To the reader: each result here is what a machine-learned model estimates the named functional would give, not a calculation or measurement. Some random noise has been added.

For the N_i defect trapped by the vacancy-centred Bi2V cluster in germanium (remark: all defects neutral), we find the estimated HSE06 interstitial trapping energy to be 2.3 eV.
The estimated HSE06 functional places the interstitial-to-cluster binding energy for a cluster of four Si substituted next to a vacancy in germanium with one Ta atom in an interstitial position attached (remark: all defects neutral) at 3.7 eV.
[estimated r2SCAN] The interfacial work of separation for Ru(0001) on Ta2O5(100) (B-type pentoxide structure) with 5.0e14 atoms/cm² of H where the two meet (remark: not checked against measurements) is 0.60 J/m².
For the sequential binding energy (energy with which the preformed neutral cluster holds one further neutral interstitial) for the vacancy-dopant cluster N3V in Si after capturing one Li atom in an interstitial position, the estimated HSE06 value is about 2.0 eV.
